NaMnPo2O8 [P-1] by ML-r²SCAN+U => magnetic moment 0.001 μB per atom
francium plutonium oxide FrPu3O9 [Cmmm] by ML-r²SCAN => magnetic moment 0.438 μB per atom
Zr3In2N2 [R-3m] by ML-r²SCAN => magnetic moment 0.000 μB per atom
Y2SiCl2 [P-3m1] by ML-r²SCAN+rVV10 => magnetic moment 0.000 μB per atom